Surrogate-model predictions

With ML-estimated r2SCAN, we obtain for migration of interstitial Mo in ZrO2 (P42/nmc) (tetragonal, charge +6) a kinetic barrier to long-range diffusion of 2.54 eV.
Calculations on a complex of an extra Cr atom between lattice sites and an interstitial Mn atom at nearest-neighbour separation in diamond-cubic Ge (Fd-3m) with ML-predicted HSE06 (remark: shallow levels aren't counted) yield a transition level above valence band (+2/+1) of 0.18 eV.
Calculations on the first-neighbour pair formed by substitutional Ca on the Hf site and substitutional La on the Hf site in polar orthorhombic HfO2 (Pca21) with surrogate HSE06 (remark: shallow levels aren't counted) yield a (0/-1) level measured from the valence band maximum of 0.92 eV.
Calculations on a nearest-neighbor pair of interstitial lithium and fluorine replacing a sulfur atom in 2H-MoS2 (P63/mmc) with ML-predicted HSE06 yield an equilibrium binding energy at mid-gap of 0.07 eV.
Calculations on Cl occupying one O site in the first coordination shell of an extra Be atom between lattice sites in rutile TiO2 with ML-estimated HSE06 (remark: shallow levels aren't counted) yield a ε(+5/+3) referenced to the valence band edge of 0.38 eV.
With surrogate HSE06, we obtain for one Li atom in place of a host Al atom paired with a single W atom replacing Al at nearest-neighbour distance in wurtzite AlN (P63mc) a complex binding energy with E_F at the valence band's top of 0.25 eV.
With ML-predicted HSE06, we obtain for the In interstitial carrying total charge +3 in Si3N4 (P63/m) (β-phase) a migration enthalpy of 0.18 eV.
With estimated HSE06, we obtain for migration of interstitial Sn in SiC (F-43m) (3C, charge 0) a migration energy of 1.83 eV.